A fitted model's guesses for possibly hypothetical materials (not first-principles results):

P42/mnm RuO2(100) on P4/nmm Bi2OS2(001) was studied in ML-r2SCAN+rVV10 with HSE06 band edges (remark: this method failed a lab check), where its electron barrier equals 0.21 eV.
a film of Ag (100) on Nb2Se9 (001) was studied in ML-r2SCAN+rVV10 with HSE06 band edges (remark: this method failed a lab check), where its electron barrier equals 0.72 eV.
a film of TbAs (100) on BaF2 (110) was studied in ML-r2SCAN+rVV10 with HSE06 band edges (remark: this method failed a lab check; 4f levels left out), where its electron barrier equals 1.95 eV.
a film of NiSi2 (111) on MgSb2O6 (101) was studied in ML-r2SCAN+rVV10 with HSE06 band edges (remark: this method failed a lab check), where its electron barrier equals -0.06 eV.
Fm-3m TiN(100) on Ia-3 Sc2O3(100) was studied in ML-r2SCAN+rVV10 with HSE06 band edges (remark: this method failed a lab check), where its electron barrier equals 1.43 eV.
Within ML-r2SCAN+rVV10 with HSE06 band edges, a film of Fe4N (110) on GaAs (110) (remark: this method failed a lab check) is found to have an electron barrier of 0.80 eV.
Within ML-r2SCAN+rVV10 with HSE06 band edges, a film of Cu2SnTe3 (121) on MnTe (0001), lattice match 2 (remark: this method failed a lab check) is found to have an electron barrier of 0.72 eV.
Within ML-r2SCAN+rVV10 with HSE06 band edges, a film of cubic La (111) on P2O5 (100) (remark: this method failed a lab check) is found to have an electron barrier of 1.85 eV.